{"compound": "Sc3Pd2PtIn3", "space_group": "P-62m", "method": "ML-r2SCAN meta-GGA", "total DOS at the Fermi energy calculated with SOC [per eV per atom]": 0.74}
{"compound": "Sn16PoS31", "space_group": "Imma", "method": "ML-r2SCAN meta-GGA", "hole density-of-states effective mass [mₑ]": 3.81}